Machine-learning estimates, not calculations

| Compound | Symmetry | System | Method | Remark | Result |
|---|---|---|---|---|---|
| monoclinic HfO2 | P21/c | Cu interstitial neighboring Li replacing Hf | ML-estimated DFT-HSE06 | - | complex binding energy (Li_Hf^2- + Cu_i^2+ → (Li_Hf–Cu_i)^0, positive if bound) 2.95 eV |
| beta-Si3N4 | - | Zr replacing Si neighboring Na replacing Si | ML-estimated DFT-HSE06 | - | complex binding energy (Fermi level at the valence band maximum, positive if bound) 0.58 eV |
| HfZrO4 | Pc | Br on O's site next to interstitial Cr, an ordered alloy | ML-DFT-HSE06 | shallow levels aren't counted | (5+/4+) thermodynamic transition level below the conduction band edge 4.46 eV |
| CoSi2 | Fm-3m | O migration by the vacancy mechanism, fluorite-type, on Co's site, paired with a vacancy of Co | ML-estimated DFT-r2SCAN | - | migration barrier 3.09 eV |
| 4H-SiC | P63mc | interstitial Cr next to interstitial O | estimated DFT-HSE06 | shallow levels aren't counted | (+/0) thermodynamic transition level above the valence band edge 2 eV |
| cubic diamond (C) | - | Cl interstitial neighboring a substitutional Sn impurity | ML-predicted DFT-HSE06 | shallow levels aren't counted | (0/-) thermodynamic transition level below the conduction band edge 1.19 eV |
| α-quartz GeO2 | - | W replacing Ge neighboring As replacing Ge | ML-predicted DFT-HSE06 | shallow levels aren't counted | (+/-) thermodynamic transition level above the valence band edge 4.31 eV |
| HfSiO4 | I41/amd | Nb on Si's site next to Re on Hf's site | ML-predicted DFT-HSE06 | - | complex binding energy (Nb_Si^+ + Re_Hf^0 → (Nb_Si–Re_Hf)^+, positive if bound) 0.56 eV |
| zinc blende AlAs | F-43m | N interstitial neighboring Si replacing Al | estimated DFT-HSE06 | - | complex binding energy (Fermi level at the conduction band minimum, positive if bound) 0.9 eV |
| diamond cubic Si | Fd-3m | vanadium interstitial neighboring a substitutional F impurity | estimated DFT-HSE06 | shallow levels aren't counted | (+/0) thermodynamic transition level above the valence band edge 0.5 eV |
| alpha-quartz SiO2 | P3221 | Te on O's site next to interstitial K | ML-estimated DFT-HSE06 | - | complex binding energy (Fermi level at the conduction band minimum, positive if bound) 1.11 eV |
| β-Ga2O3 | C2/m | Sn replacing Ga neighboring C replacing Ga | estimated DFT-HSE06 | shallow levels aren't counted | (2+/0) thermodynamic transition level above the valence band edge 3.82 eV |
| wurtzite GaN | P63mc | Ti on Ga's site next to interstitial O | surrogate DFT-HSE06 | - | complex binding energy (Ti_Ga^+ + O_i^0 → (Ti_Ga–O_i)^+, positive if bound) 0.66 eV |
| cubic In2O3 | - | C interstitial neighboring S replacing O | ML-DFT-HSE06 | - | complex binding energy (S_O^0 + C_i^0 → (S_O–C_i)^0, positive if bound) 0.38 eV |
| hexagonal La2O3 | - | Mn interstitial neighboring the Fe interstitial | ML-DFT-HSE06 | - | complex binding energy (Fe_i^+ + Mn_i^+ → (Fe_i–Mn_i)^2+, positive if bound) 0.34 eV |
| rhombohedral LaAlO3 | - | Mg replacing La neighboring Fe replacing Al | ML-DFT-HSE06 | shallow levels aren't counted | (0/-) thermodynamic transition level below the conduction band edge 4.28 eV |